# Approximate values from a learned model for real and hypothetical materials

Bi3PSe6 (I-42m, No. 121) by ML-r2SCAN+rVV10 => effective hole mass 0.76 m₀
Ba2CaS6 (P42/nmc) by ML-r2SCAN+rVV10 => effective hole mass 1.05 m₀